Estimated by a model fitted to DFT

1. Cmcm HfGe2(010) on P4/mmm MnAl(201): estimated r2SCAN+rVV10 interface separation energy 2.8 J m-2
2. hexagonal Ti₃Se₄(101̄0) with a tetragonal Nb₃Si₂(110) overlayer: estimated r2SCAN+rVV10 interface separation energy 2.9 J m-2
3. hexagonal tantalum diboride (101̄2) with a cubic rhodium(100) overlayer: estimated r2SCAN+rVV10 interface separation energy 5.5 J m-2
4. rhombohedral bismuth(011̄2) with a tetragonal Nb₅Se₄(100) overlayer: estimated r2SCAN+rVV10 interface separation energy 0.6 J m-2
5. interface between gallium(010) and monazite-type lanthanum phosphate (010): estimated r2SCAN+rVV10 (remark: this method failed a lab check: a work of adhesion's change between two substrates) work of interfacial separation per unit area 0.5 J m-2
6. cubic PdCu₃(100) with a cubic iridium(111) overlayer: estimated r2SCAN+rVV10 interface separation energy 4.1 J m-2
7. cubic silicon(111) with a cubic zinc sulfide (111)A overlayer: estimated r2SCAN+rVV10 interface separation energy 1.5 J m-2
8. cubic lead titanate (110) with a tetragonal TiAlN₂(110) [rock salt (100)] overlayer: estimated r2SCAN+rVV10 (remark: this method failed a lab check: work of separation) interface separation energy 1.6 J m-2
9. rhombohedral copper gallium oxide (112̄0) with a cubic copper(111) overlayer: estimated r2SCAN+rVV10 (remark: this method failed a lab check: work of separation) interface separation energy 1.6 J m-2
10. cubic lead telluride (110) with a cubic zinc sulfide (110) overlayer: estimated r2SCAN+rVV10 interface separation energy 0.4 J m-2
11. tetragonal NbGa₃(101) with a monoclinic niobium diantimonide (101̄) overlayer: estimated r2SCAN+rVV10 interface separation energy 2.5 J m-2
12. rhombohedral iridium trifluoride (101̄4) with a cubic calcium oxide (100) overlayer: estimated r2SCAN+rVV10 interface separation energy 1.8 J m-2
13. cubic titanium nitride (100) with a rhombohedral Bi₄Se₃(0001) overlayer: estimated r2SCAN+rVV10 interface separation energy 0.7 J m-2
14. tetragonal TaRu(101) with a hexagonal magnesium(101̄0) overlayer: estimated r2SCAN+rVV10 interface separation energy 2.8 J m-2
15. tetragonal InGaP₂(112) [zincblende (110)] with a cubic FeNi₃(110) overlayer: estimated r2SCAN+rVV10 (remark: this method failed a lab check: work of separation) interface separation energy 2.7 J m-2
16. Im-3m Nb(111) on Pm-3m BaMoO3(100): estimated r2SCAN+rVV10 interface separation energy 3.5 J m-2